an ML model of the study of a defect (r2SCAN, against HSE06's band edges) predicts that La on O's site in PbReO3 [Pnma] (remark: further charges may be stable) has a defect formation enthalpy at mid-gap EF under the growth conditions most favourable to the defect of 5.66 eV. an ML model of a dielectric-dependent hybrid + spin-orbit coupling predicts that the β-(Al0.75Ga0.25)2O3/β-Al0.5In0.25Ga1.25O3 interface, (010) orientation, at the in-plane lattice constant of β-Al0.75In1.25O3 (remark: this method failed a lab check) has a valence band step from the second layer to the first layer of -0.24 eV.